Neural-network predictions for known or invented materials (not calculations).

| formula | theory | remark | static relative permittivity εr |
|---|---|---|---|
| a-Si24.7Al11.6O57.3N6.4 | ML-r2SCAN meta-GGA | a learned potential made the glass | 5.3 |